AuOs₃Fe₄Ti₁₅Ta₅ (P4/mmm) | ML-DFT-r2SCAN | shear modulus: 80 GPa
Cu2PdGa (P4/mmm) | ML-DFT-r2SCAN | shear modulus: 46 GPa
Ir₂CrW (P4₂/mbc) | ML-DFT-r2SCAN | shear modulus: 175 GPa
GaTiGe (Fdd2) | ML-r2SCAN+rVV10 | shear modulus: 86 GPa